Task: estimate the ML-r2SCAN meta-GGA result for VNiZn (I4mm).
Answer: ΔE<sub>f</sub> -0.16 eV per atom

Q: What does ML-r2SCAN meta-GGA give for YCa<sub>4</sub>Ir (Cm)?
A: The ΔE<sub>f</sub> is -0.26 eV per atom.